Values estimated by a neural network for materials that may not exist.

We ran ML-hybrid DFT (HSE06) on amorphous GaGeSiTeSe (atomic ratio Ga:Ge:Si:Te:Se = 36:6:9:28:21) (remark: a learned potential made the glass) and found that its predicted band gap excluding tail states is 1.98 eV.

When amorphous Si29.3Sr6O64.7 is calculated with ML-hybrid DFT (HSE06) (remark: a learned potential made the glass), the predicted band gap including tail states is 5.46 eV.

We ran ML-hybrid DFT (HSE06) on amorphous GeAsTeSe (atomic ratio Ge:As:Te:Se = 42:9:17:32) (remark: a learned potential made the glass) and found that its predicted band gap excluding tail states is 1.56 eV.

When amorphous GaGeAsTeS (atomic ratio Ga:Ge:As:Te:S = 8:11:33:32:16) is calculated with ML-hybrid DFT (HSE06) (remark: a learned potential made the glass), the predicted band gap excluding tail states is 1.59 eV.

We ran ML-hybrid DFT (HSE06) on amorphous Ta–Te–O–N (19.7 at.% Ta, 14.3 at.% Te, 42.2 at.% O and 23.8 at.% N) (remark: a learned potential made the glass) and found that its predicted band gap including tail states is 2.80 eV.

When amorphous Si–Ta–Sc–O (20.8 at.% Si, 8.4 at.% Ta, 3.2 at.% Sc and 67.5 at.% O) is calculated with ML-DFT (r2SCAN) (remark: a learned potential made the glass), the predicted band gap including tail states is 4.01 eV.

When amorphous Si–Sc–O–N (25.5 at.% Si, 12.6 at.% Sc, 45.8 at.% O and 16.1 at.% N) is calculated with ML-hybrid DFT (HSE06) (remark: a learned potential made the glass), the predicted band gap including tail states is 4.36 eV.

We ran ML-DFT (r2SCAN) on amorphous Si31.4Sc2.4O66.3 (remark: a learned potential made the glass) and found that its predicted band gap including tail states is 4.99 eV.

We ran ML-hybrid DFT (HSE06) on amorphous Si89Ta11 oxynitride with 30% N (remark: a learned potential made the glass) and found that its predicted band gap including tail states is 3.49 eV.

When amorphous Si–Mg–O–N (33.9 at.% Si, 2.5 at.% Mg, 50.2 at.% O and 13.4 at.% N) is calculated with ML-hybrid DFT (HSE06) (remark: a learned potential made the glass), the predicted band gap including tail states is 4.85 eV.

When amorphous GaSiTeSe (atomic ratio Ga:Si:Te:Se = 9:39:10:42) is calculated with ML-hybrid DFT (HSE06) (remark: a learned potential made the glass), the predicted band gap excluding tail states is 2.27 eV.

We ran ML-hybrid DFT (HSE06) on amorphous GaGeTeSe (atomic ratio Ga:Ge:Te:Se = 17:11:36:36) (remark: a learned potential made the glass) and found that its predicted band gap excluding tail states is 1.59 eV.